Learned estimates of DFT results for known or invented materials

Task: estimate the ML model of the study of a defect (r2SCAN, against HSE06's band edges, with one trapped carrier's self-interaction removed) result for Gd on the Mg site in ordered MgSe0.5S0.5 (P63/mmc) (remark: further charges may be stable).
Answer: energy of formation of the defect with the Fermi energy at the gap centre, in the growth limit that favours it -0.68 eV

Q: What does ML-r2SCAN+rVV10 with HSE06 band edges give for Se on S's site in W2Se2SO (Pmm2) (in the growth that favours it most) (remark: further charges may be stable)?
A: The formation energy for E_F in the middle of the band gap is -0.12 eV.

Q: What does an ML model of the study of a defect (r2SCAN, against HSE06's band edges) give for interstitial O in Mg4USnO8 (magnesium uranium tin oxide) (Immm) (remark: further charges may be stable)?
A: The energy of formation of the defect with the Fermi energy at the gap centre, in the growth limit that favours it is 0.87 eV.

Task: estimate the ML model of the study of a defect (r2SCAN+rVV10, against HSE06's band edges, with one trapped carrier's self-interaction removed) result for Li on the Cd site in ordered CdTe0.75S0.25 (Pmm2) (remark: further charges may be stable).
Answer: energy of formation of the defect with the Fermi energy at the gap centre, in the growth limit that favours it 0.32 eV

Q: What does an ML model of the study of a defect (r2SCAN+rVV10, against HSE06's band edges) give for Pm on the Bi site in BiS2 (bismuth sulfide) (C2/m) (remark: further charges may be stable)?
A: The energy of formation of the defect with the Fermi energy at the gap centre, in the growth limit that favours it is 0.35 eV.

Q: What does an ML model of the study of a defect (r2SCAN, against HSE06's band edges) give for S on the O site in calcium titanate-type Al2MgO4 (remark: further charges may be stable)?
A: The energy of formation of the defect with the Fermi energy at the gap centre, in the growth limit that favours it is 3.25 eV.

Q: What does ML-r2SCAN with HSE06 band edges give for a La vacancy in LaPS (Pnma) (in the growth that favours it most) (remark: further charges may be stable)?
A: The formation energy for E_F in the middle of the band gap is 2.77 eV.

Q: What does ML-r2SCAN+rVV10 with HSE06 band edges give for La on the Hg site in ordered Hg0.25Zn0.75Te (I-42m) (in the growth that favours it most) (remark: further charges may be stable)?
A: The formation energy for E_F in the middle of the band gap is 2.00 eV.